compound & space group & case & method & remark & defect formation energy at mid-gap [eV] \\
\hline
Pr$_{5}$Si$_{2}$O$_{8}$(SeO$_{3}$)$_{3}$I & #2 & $\mathrm{O_{I}}$, in the growth that favours it most & ML-r2SCAN with HSE06 band edges & further charges may be stable & 1.21 \\